# Neural-network predictions for known or invented materials (not simulated directly)

| crystal | space group | system | theory | remark | result |
|---|---|---|---|---|---|
| hexagonal silver | No. 194 | dilute Mn solute | ML-DFT-r2SCAN | - | ΔH_sol (elemental solute reference) 0.23 eV |
| Fm-3m TiN(100) on R-3m PtTe(0001) | - | - | ML-r2SCAN+rVV10 | this method failed a lab check | separation work 0.93 J m⁻² |
| rhombohedral SrIrCuCo | No. 160 | - | ML-DFT-r2SCAN | - | plasma frequency 3.47 eV |
| triclinic InUO₄·H₂O | No. 2 | - | ML-DFT-r2SCAN | - | static dielectric constant ε_0 11.8 |
| tetragonal ErMg₂H₇ | No. 92 | - | ML-DFT-r2SCAN | - | hole mass 1.07 m₀ |
| Ru(CO)6(BF4)2 | I4/m | - | ML-DFT-HSE06 | - | predicted E_gap 6.40 eV |
| hexagonal YFe₃Si₂(213̄1) | No. 191 | - | ML-DFT-r2SCAN | - | vacuum work function 3.90 eV |
| MgTe₂ (100) [Pa3̄] grown on YNbO₄ (010) [C2/c] | - | - | ML-r2SCAN+rVV10 with HSE06 band edges | - | valence band offset (MgTe₂ relative to YNbO₄) 3.67 eV |
| tetragonal Sc₄Pd₂PtZn | No. 139 | - | ML-DFT-r2SCAN | - | plasma frequency 5.07 eV |
| TiTe₂ (0001) [P3̄m1]/Li₂S (111) [Fm3̄m] Schottky contact | - | - | ML-r2SCAN+rVV10 with HSE06 band edges | this method failed a lab check | E_c − E_F at the interface 3.71 eV |
| PbTi₀.₂₅Ge₀.₇₅O₃/CaHfO₃ heterostructure grown on LSAT(001) | - | - | an ML model of a dielectric-dependent hybrid+SOC | this method failed a lab check | valence band offset (PbTi₀.₂₅Ge₀.₇₅O₃ relative to CaHfO₃) 1.13 eV |
| β-Al₀.₅In₀.₂₅Ga₁.₂₅O₃/β-Al₁.₂₅Ga₀.₇₅O₃ heterostructure grown on β-AlGaO₃(010) | - | - | an ML model of a dielectric-dependent hybrid+SOC | this method failed a lab check | conduction band offset (β-Al₁.₂₅Ga₀.₇₅O₃ relative to β-Al₀.₅In₀.₂₅Ga₁.₂₅O₃) 1.19 eV |